| Formula | Symmetry | Theory | Highest plasma frequency [eV] |
|---|---|---|---|
| Ga3Cu2PdHf3 | No. 189 | ML-DFT (r2SCAN) | 3.66 |
| Rh3Pd2Sm4La6Li5 | No. 47 | ML-DFT (r2SCAN) | 2.61 |
| Mg5Cu10Si4Pd4 | No. 193 | ML-DFT (r2SCAN) | 4.39 |
| Sc2Pd3Ti4 | No. 12 | ML-DFT (r2SCAN) | 2.61 |
| AuScNiLa2 | No. 11 | ML-DFT (r2SCAN) | 2.79 |
| Ti2P | No. 129 | ML-DFT (r2SCAN) | 3.60 |
| Sr3Au9Sb2 | Immm | ML-DFT (r2SCAN) | 4.36 |
| ZrMn3B2 | P6/mmm | ML-DFT (r2SCAN) | 5.34 |
| PdCaY | No. 62 | ML-DFT (r2SCAN) | 2.85 |
| ZnK2Ba8 | No. 71 | ML-DFT (r2SCAN) | 1.51 |
| Nb3CrMo8 | Immm | ML-DFT (r2SCAN) | 6.18 |
| SnAl2TaY | No. 44 | ML-DFT (r2SCAN) | 3.05 |
| AlZrSi | No. 63 | ML-DFT (r2SCAN) | 5.28 |
| Pt2Ni4Y3 | No. 12 | ML-DFT (r2SCAN) | 3.44 |
| InRh4La2P3 | No. 115 | ML-DFT (r2SCAN) | 3.59 |
| AlRh3Pt2 | No. 65 | ML-DFT (r2SCAN) | 5.22 |
| Al3S4 | No. 71 | ML-DFT (r2SCAN) | 4.77 |
| BaZn2MgAl | P4/nmm | ML-DFT (r2SCAN) | 4.80 |
| Rh3ScSi2 | No. 12 | ML-DFT (r2SCAN) | 3.10 |
| RhMoV | No. 38 | ML-DFT (r2SCAN) | 4.80 |
| W3Pt4MoSn4Fe2Ti6 | No. 156 | ML-DFT (r2SCAN) | 1.71 |
| Mo3Nb2 | No. 124 | ML-DFT (r2SCAN) | 7.64 |
| Ni3Re6Co5Fe3 | No. 160 | ML-DFT (r2SCAN) | 2.90 |
| Lu2Te3Mo3Ir3Os | No. 194 | ML-DFT (r2SCAN) | 3.08 |